Predictions of a model fitted to DFT.

compound, functional, remark, work of separation [J/m²]
Pmn21 Cu2ZnSiS4(010) on I4/mmm Pt2Si(101), ML-r2SCAN+rVV10, this method failed a lab check, 0.99
orthorhombic NiSi(001) deposited on tetragonal SrO2(001), ML-r2SCAN+rVV10, this method failed a lab check, 4.62
R-3m TlSbTe2(10-14) on I4/mmm Ba2ZrS4(001), ML-r2SCAN+rVV10, this method failed a lab check, 0.47
"I4/mmm In(110) on Pbcn W2C(111), fit 4", ML-r2SCAN+rVV10, this method failed a lab check, 2.79